Machine-learning estimates for real and hypothetical materials (not simulated directly).

When YVO4 [P4/nbm] (at 300 K) is calculated with ML-DFT (r2SCAN), the cutoff frequency for 50% of the phonon heat transport is 92 cm^-1.